Surrogate-model predictions for known or invented materials (not simulated directly).

## Ge5 La2 Mn4 Ni9 (#194)
ML-r2SCAN results
formation energy: -0.42 eV per atom

## Ga0.125In0.875As/In0.3125Al0.1875Ga0.5As0.5625P0.4375 heterostructure (substrate: InP(001))
ML-HSE06 + SOC results
remark: this method failed a lab check
hole barrier from the first layer into the second: 0.24 eV

## Pt3 Si4 Sr2 Zn1 (#115)
ML-r2SCAN results
plasma frequency: 4.99 eV

## ScPt contact on AlGaSb2(001)
ML-r2SCAN results
interface energy: 0.43 J/m²

## In2 Nb4 P1 Sb3 Ti12 (#160)
ML-r2SCAN+rVV10 results
formation energy: -0.45 eV per atom

## Al1 Gd2 Ge2 (31-4) surface (#15)
ML-r2SCAN results
work function: 3.72 eV

## Ni2 Y3 (#115)
ML-r2SCAN results
plasma frequency: 2.14 eV

## Nb3Os on AlSb(110)
ML-r2SCAN with HSE06 band edges results
remark: this method failed a lab check
electron barrier: 0.84 eV

## Cd1 La2 Pd2 (110) surface (#127)
ML-r2SCAN results
work function: 3.38 eV

## Ge1 Mg1 N2 (#33), antisite germanium on the nitrogen sublattice
ML-DD-RSH-CAM results
remark: further charges may be stable
transition level above valence band (+1/0): 1.98 eV

## Cu2 La2 Sn3 (#63)
ML-r2SCAN results
shear modulus: 43.8 GPa

## NbNi3Pb24 (R-3m)
ML-r2SCAN results
shear modulus: 13.1 GPa

## ScAsO4 (P3121), at 300 K
ML-r2SCAN results
isotopically pure lattice thermal conductivity: 2.02 W/(m K)

## melt-quenched amorphous Ge30Sb43Se16Te11
ML-r2SCAN with HSE06's shift results
remark: a learned potential made the glass; this method failed a lab check
estimated Tauc gap: 0.27 eV

## NaCoO2(SO4)·3H2O (#4)
ML-HSE06 results
estimated band gap: 4.10 eV

## melt-quenched amorphous As14Se70Te16
ML-r2SCAN+rVV10 results
remark: a learned potential made the glass
formation energy: 0.05 eV/atom